Properties predicted by machine learning for known or invented materials (not first-principles results).

When cubic La6Ni3Pd3Sb16S in No. 218 is calculated with ML-DFT-r2SCAN, the modulus of elasticity in shear is 35 GPa. We ran ML-DFT-r2SCAN on monoclinic Ag5CSn in No. 11 and found that its resistivity ρ at 300 K is 14 uOhm cm.